ScSe2 (C2/m), interstitial Li; ML-r2SCAN with HSE06 band edges (remark: further charges may be stable); ε(+1/0) − E_v 0.98 eV
TaBaF7 (Pa-3, No. 205), Ta-site W; ML-hybrid DFT (HSE06) (remark: further charges may be stable); ε(+1/0) − E_v 4.77 eV
ordered Ba1.5Ca0.5ZnSO6 (R3m, No. 160), Ca-site La; ML-r2SCAN with HSE06 band edges (remark: further charges may be stable); ε(+1/0) − E_v 4.62 eV
ordered Sr0.8Ca0.2O (I4/m, No. 87), Sr-site Eu; ML-DD-RSH-CAM (remark: further charges may be stable); ε(+1/0) − E_v 4.06 eV